{"compound": "monoclinic CdSr2O2Br2", "space_group": "C2/m, No. 12", "method": "ML-HSE06, on the structure from HSEsol", "ε_∞ (HSE06)": 3.4}
{"compound": "orthorhombic titanium monoboride", "space_group": "Pnma, No. 62", "method": "ML-r2SCAN", "bulk resistivity at room temperature [micro-ohm cm]": 16}